Estimates, from a fitted model

For each compound: ML-estimated band gap [electron volts]; ML-estimated enthalpy of formation ΔH_f [eV per atom]
PdS₃Zr = 1.29 -1.21
Cl₆GaK₂Li = 5.45 -1.95
Cl4CuHg3O2 = 2.13 -0.76
Cu₁.₉₉Ag₀.₀₁SiS₃ = 2.64 -0.56
Lu₇O₁₁Rb = 5.42 -3.72
Br₃Cl₃Cs₂Sn = 3.52 -1.63
F₃H₅Nb₄O₃PdS = 1.42 -1.64
Cl₂Pb₀.₀₈Sn₀.₉₂ = 3.72 -1.11
AgHgPS₄ (space group #33) = 2.42 -0.31
Cu₃NbS₂.₇Se₁.₃ = 2.33 -0.67
O₇Se₂V₂ = 2.11 -1.67
Bi₂Cl₃I₆Rb₃ = 2.03 -1.15
AgGa₂LiTe₄ = 1.60 -0.52
Cd(PSe2)2 = 1.92 -0.27
AgS₄SnY = 1.65 -1.12
KLu₇Se₁₁ = 1.92 -1.99